Estimates from a network trained on simulations for possibly hypothetical materials (not simulated directly):

With ML-r2SCAN, we obtain for Sr7InGeS in P-6m2 an average linear thermal expansion coefficient at 300 K of 17.8 ppm/K.